Estimates, from a fitted model

ML-estimated thermal conductivity [W/m·K]:
Cd0.92Be0.08Te, 2.1
CsAg5S3, 0.23
Ca0.3944Sr0.0986Fe2.473O4, 5.1
Br6PtN2Cl2, 1.0
VTe5, 4.7
CuCo0.7Sn1.3S4, 1.3
ZnSiAsP, 12
HfNi4, 19